Formula & Space group & System & Method & Percent of lattice heat conduction due to interband phonon tunneling \\
\hline
ZrOTe & P3m1 & for T = 300 K & ML-r²SCAN+rVV10 & 0.6 \\
GdKFr$_{2}$I$_{6}$ & Fm$\bar{3}$m & for T = 300 K & ML-r²SCAN+rVV10 & 30.2 \\
AgK$_{2}$As & Cmcm & for T = 300 K & ML-r²SCAN+rVV10 & 8.2 \\
Pt$_{2}$BaP$_{2}$ & C2 & for T = 300 K & ML-r²SCAN+rVV10 & 2.1 \\
VScMg$_{2}$O$_{6}$ & R3 & for T = 300 K & ML-r²SCAN & 11.6 \\
BaGeTeO$_{6}$ & P312 & for T = 300 K & ML-r²SCAN & 1.9 \\
ordered Bi$_{2}$Te$_{0.75}$Se$_{2.25}$ & Cmc2$_{1}$ & for T = 300 K & ML-r²SCAN+rVV10 & 24.7 \\
RhInSc$_{2}$O$_{8}$ & I422 & for T = 300 K & ML-r²SCAN & 9.8 \\